* MnSc3InGa4TiO15 (P1): ML-DFT (r2SCAN) ε_inf 4.54